Estimated by a model fitted to DFT

According to ML-HSE06, a Re atom occupying a Zr site paired with a Be_i interstitial in HfZrO4 (space group Pc) (an ordered alloy) (remark: shallow levels aren't counted) has an energy of the +1/-1 transition above the valence band top of 4.44 eV.
According to estimated HSE06, Ca on In's site next to Li on In's site in c-In2O3 (remark: shallow levels aren't counted) has a position of the -2/-3 level above the VBM of 2.02 eV.
According to estimated HSE, the vanadium interstitial next to the N interstitial in elemental silicon (Si) (remark: shallow levels aren't counted) has an ε(+1/0) − Ev of 0.7 eV.
At the estimated HSE06 level, a complex of Ge on the Ga site and a Be_i interstitial in wurtzite GaN (space group P63mc) (remark: shallow levels aren't counted) shows a +3/+1 ionization level above the VBM of 2.68 eV.
At the surrogate HSE06 level, arsenic substituting for gallium next to barium in place of one gallium atom in β-Ga2O3 shows a binding energy (positive if they attract) (As_Ga(0) + Ba_Ga(-1) → As_Ga–Ba_Ga(-1)) of 0.37 eV.
At the ML-predicted DFT-HSE06 level, interstitial oxygen next to a vanadium interstitial defect in alpha-quartz silica (space group P3221, #154) shows a binding energy Eb (O_i⁰ + vanadium_i⁺² → (O_i–vanadium_i)⁺², positive means attraction) of 0.97 eV.
According to ML-estimated HSE06, Ni substituting for Ge adjacent to an empty O lattice site in alpha-quartz GeO2 (space group P3121) has an energy lowering upon pairing, Ni_Ge(-1) + v_O(0) → Ni_Ge–v_O(-1) of 1.8 eV.
According to estimated HSE06, the N interstitial as a nearest neighbour of the Na_Ga substitutional defect in zinc-blende GaAs has a binding energy (Fermi level at the valence band's top) of 0.99 eV.
According to ML-predicted HSE06, a complex of As in place of one Si atom and S substituting for C in 4H-SiC (space group P63mc) (remark: shallow levels aren't counted) has a transition level above valence band (+3/+2) of 1.29 eV.
According to estimated HSE06, Mg substituting for Hf paired with an O interstitial in monoclinic HfO2 (space group P21/c) has a binding energy (positive if they attract) (Mg_Hf(-2) + O_i(0) → Mg_Hf–O_i(-2)) of 0.6 eV.
According to ML-estimated HSE06, interstitial Li next to interstitial Zr in monoclinic ZrO2 (remark: shallow levels aren't counted) has a +1/0 thermodynamic level (from VBM) of 4.66 eV.
According to estimated HSE06, Li on Zn's site next to P on Zn's site in crystalline InGaZnO4, with Ga and Zn ordered in rows has a complex binding energy, Li_Zn(-1) + P_Zn(+1) → Li_Zn–P_Zn(0) of 0.57 eV.